A fitted model's guesses for materials that may not exist (not calculations):

With ML-HSE06 hybrid DFT, we obtain for IrNi4Cr3Zn2O18 in P-1, No. 2 a clamped-ion dielectric permittivity ε(∞) of 6.11.

Calculations on the (131) surface of Ti5SiSb4 in Cmcm, No. 63 with ML-r2SCAN meta-GGA yield a surface formation energy of 1.13 J m-2.

With ML-r2SCAN+rVV10, we obtain for the (001) surface of HgZnTeI in Pmma an ionization potential (IP) of 5.70 eV.

Calculations on the CdSe(110) [F-43m]/SrBi2O4(100) [C2/m] heterojunction with ML-r2SCAN+rVV10 with HSE06 band edges yield a valence band discontinuity ΔEv (positive if higher in CdSe) of 0.86 eV.

With ML-r2SCAN+rVV10, we obtain for bilayer CoAsS3 (remark: this method failed a lab check) a work of separation of 0.347 J m-2.

Calculations on a Pm dopant on a Cd site in hexagonal CdCsBr3 (in the growth environment that most promotes this defect) with ML-r2SCAN+rVV10 with HSE06 band edges (remark: further charges may be stable) yield a defect formation enthalpy with the Fermi energy at midgap of 0.17 eV.

Calculations on an Y3Au2 contact to Si(110), with As segregation with ML-r2SCAN meta-GGA yield an interface energy E_int of -0.58 J m-2.

Calculations on amorphous Sb51Sc40Sr9 oxynitride with 22% N with ML-r2SCAN meta-GGA (remark: a learned potential made the glass) yield a predicted bandgap with tail states of 2.47 eV.

With ML-r2SCAN+U, we obtain for PdHgMnRb4FrF11 in Imma, No. 74 (temp. 300 K) a monoisotopic lattice thermal conductivity of 0.62 W/m-K.

Calculations on Cu3Au(111) on BaO-ended BaZrO3(001) (cubic perovskite structure) with ML-r2SCAN+rVV10 (remark: this method failed a lab check) yield a work of separation of 0.81 J m-2.

Calculations on crystalline WZrN2 on amorphous SiO2 with ML-r2SCAN meta-GGA (remark: a learned potential made the glass) yield a rigid work of separation of 0.83 J m-2.

With ML-r2SCAN+rVV10, we obtain for a-P0.51Hf0.24Si0.25OxNy (N/(N+O) = 0.49) (remark: a learned potential made the glass) a density of 4.48 g cm⁻³.

Calculations on amorphous B32H37N17Si14 at 1.718 g/cm³ with ML-r2SCAN+rVV10 (remark: a learned potential made the glass) yield an energy of formation from the elements of -0.29 eV per atom.

With ML-r2SCAN+rVV10, we obtain for ScTaO4(010) [P2/c] with a PrMg(111) [Pm-3m] overlayer (remark: this method failed a lab check) a work of separation of 1.50 J m-2.

With ML-r2SCAN+rVV10 with HSE06 band edges, we obtain for R-3c InF3(10-14) on I41/amd ZrSiO4(100) a valence band discontinuity ΔEv (positive if higher in InF3) of -1.77 eV.

Calculations on the junction between InxGa1−xAs (x = 0.8125) and AlAs1−xSbx (x = 0.25), coherently strained to (001)-oriented AlAs0.125Sb0.875 with ML-HSE06 + spin-orbit coupling (remark: this method failed a lab check) yield a valence band discontinuity ΔEv (positive if higher in In0.8125Ga0.1875As) of 0.07 eV.

Calculations on Zn3Pt12Zr in P4/mmm, No. 123 with ML-r2SCAN meta-GGA yield a plasma energy ħω_p of 4.41 eV.

Calculations on HfNiO3 in R3c, No. 161 with ML-r2SCAN+U (remark: without LO-TO splitting) yield a highest Γ-point phonon frequency of 741 cm^-1.

Calculations on Pd4Zn44ZrMg3 in P-62c, No. 190 with ML-r2SCAN meta-GGA yield a plasma energy ħω_p of 4.07 eV.

Calculations on FeAgTeS in P3m1, No. 156 with ML-r2SCAN meta-GGA yield a shear modulus of elasticity of 11.8 GPa.

With ML-r2SCAN+rVV10, we obtain for single-layer GeSe contacted by PtTe an unrelaxed W_sep of 0.39 J m-2.

With ML-r2SCAN meta-GGA, we obtain for one indium and one gold atom with their lattice sites swapped in Au10In2Zn5AlZr2 in C2/m, No. 12 (charge: 0) an energy cost of swapping two nearby atoms of 0.38 eV.

Calculations on a TaNi2 contact to InAlAs2(110) with ML-r2SCAN with HSE06 band edges (remark: this method failed a lab check) yield a φBn of 0.47 eV.

Calculations on amorphous Al87Ca13 oxynitride with 45% N with ML-r2SCAN+rVV10 (remark: a learned potential made the glass) yield a density of 3.03 g cm⁻³.